Output of a DFT surrogate for materials that may not exist (not simulated directly):

Sr₂NBr(10-11) grown on Ba₂ZnSb₂(110) | ML-r2SCAN+rVV10 with HSE06 band edges | valence band lineup (Sr₂NBr measured from Ba₂ZnSb₂) -1.56 eV
cubic C(110) grown on Zn₂SiO₄(21-31) | ML-r2SCAN+rVV10 with HSE06 band edges | valence band lineup (C measured from Zn₂SiO₄) 1.49 eV
orthorhombic BaTiO₃(010) grown on AlGaSe₂(110) [I-42d] | ML-r2SCAN+rVV10 with HSE06 band edges | valence band lineup (BaTiO₃ measured from AlGaSe₂) -3.23 eV
As₂Te₃(100) grown on Ga₄GeO₈(20-1) | ML-r2SCAN+rVV10 with HSE06 band edges | valence band lineup (As₂Te₃ measured from Ga₄GeO₈) 4.37 eV
I41/amd Mg2NF(001) on Pn-3m Cu2O(110), fit 3 | ML-r2SCAN+rVV10 with HSE06 band edges | valence band lineup (Mg₂NF measured from Cu₂O) -0.67 eV
RbN₃(112) grown on Bi₂O₂Te(112) | ML-r2SCAN+rVV10 with HSE06 band edges | valence band lineup (RbN₃ measured from Bi₂O₂Te) -2.07 eV
P4/nmm TmOI(001) on P-3m1 MgO2H2(0001) | ML-r2SCAN+rVV10 with HSE06 band edges (remark: 4f levels left out) | valence band lineup (TmOI measured from MgO₂H₂) -0.93 eV
P-3m1 La2O2S(0001) on F-43m ZnS(110) | ML-r2SCAN+rVV10 with HSE06 band edges | valence band lineup (La₂O₂S measured from ZnS) -0.46 eV